NiAl(110) on a Si2N2O(010) substrate / ML-r²SCAN+rVV10 with HSE06 band edges / electron barrier 4.09 eV
amorphous La41Se59 / ML-r2SCAN (remark: a learned potential made the glass) / static dielectric constant 23.7
amorphous SiMgLaON (32.2 at.% Si, 3 at.% Mg, 2.2 at.% La, 46.3 at.% O and 16.3 at.% N) / ML-r2SCAN (remark: a learned potential made the glass) / estimated gap with tail states 3.48 eV
InHg3AsS6 (space group #166) / ML-r2SCAN / hole mass 0.92 m_e
amorphous silicon titanium boron oxide (Si0.64Ti0.18B0.18O1.91) / ML-r²SCAN+rVV10 (remark: a learned potential made the glass) / Young's modulus 54 GPa
Ba2Al3O6F (space group P21) / ML-r2SCAN / electronic permittivity 2.83
FrNiSnS3 (space group P4/mcc), Pt on Ni's site / an ML model of the study of a defect (r²SCAN, against HSE06's band edges) (remark: further charges may be stable) / defect's formation energy in mid-gap, under the growth that favours it 1.17 eV
Sc3Ni2Cu (space group P4/mmm) / ML-PBEsol / bulk modulus 111 GPa